Learned estimates of DFT results for known or invented materials (not calculations)

dilithium hexafluorozirconate (space group C2/c) | ML-G0W0 with spin-orbit coupling | estimated energy band gap 10.7 eV
TaRuAs (space group F-43m), C on As's site | ML-r²SCAN with HSE06 band edges (remark: further charges may be stable) | acceptor level (0/−1) above E_v 0.4 eV
crystalline Zr3Nb/amorphous ZrO2 interface | ML-DFT (r2SCAN) (remark: a learned potential made the glass; this method failed a lab check) | effective work function 3.6 eV
BaSr2Ge3Te9 (space group P-1), (001) surface | ML-DFT (r2SCAN) | VBM depth below vacuum 4.9 eV
FrTaBr6 (space group C2/c) | ML-r²SCAN and r²SCAN+rVV10 | static dielectric constant κ 8
YCuTeS (space group P21/c), C on Te's site | ML-hybrid DFT (HSE06) (remark: further charges may be stable) | acceptor level (0/−1) above E_v 0.2 eV
cadmium(II) telluride (space group F-43m), Br atom occupying a Te lattice site (BrTe) | ML-hybrid DFT (HSE06) (remark: further charges may be stable) | donor level (+1/0) above E_v 1.6 eV
TiAl(101)/YPO4(100) | ML-r²SCAN+rVV10 (remark: this method failed a lab check) | interfacial work of separation 0.9 J m-2
In0.5Al0.25Ga0.25As/Hg0.625Cd0.375S0.875Se0.125 on Zn0.125Cd0.875Se(001) | ML-HSE06 + spin-orbit coupling (remark: this method failed a lab check) | conduction band offset of Hg0.625Cd0.375S0.875Se0.125 with respect to In0.5Al0.25Ga0.25As -0.6 eV
HfGa3/AlGaN2(0001) Schottky contact | ML-r²SCAN with HSE06 band edges (remark: this method failed a lab check) | Schottky barrier Φ_n 1.3 eV
amorphous Ta0.54Bi0.25Ti0.13Ba0.08Ox | ML-r²SCAN with HSE06's shift (remark: a learned potential made the glass; this method failed a lab check) | estimated band gap energy by the Tauc method 4.2 eV
K3NaCd8F20 (space group Cmcm) | ML-r²SCAN0 (remark: without LO-TO splitting) | highest optical phonon frequency at Γ 493 cm^-1
InVF3 (space group C2/m) | ML-r²SCAN+U+rVV10 | effective mass (holes) 4 m_0
K2MgCl3F (space group Immm) | ML-DFT (r2SCAN) | effective mass (holes) 2.8 m_0
CrIn3SnSe8 (space group Pmm2), Sn antisite on the Se site (SnSe), at the defect's most favorable μ limit | ML-r²SCAN with HSE06 band edges (remark: further charges may be stable) | energy of defect formation with the Fermi level at the gap centre 1.3 eV
Ca2NiZn (space group P21/m) | an ML model of the bands' velocities (r²SCAN, with PBEsol's spin-orbit correction) | ħω_p (r²SCAN) 3.7 eV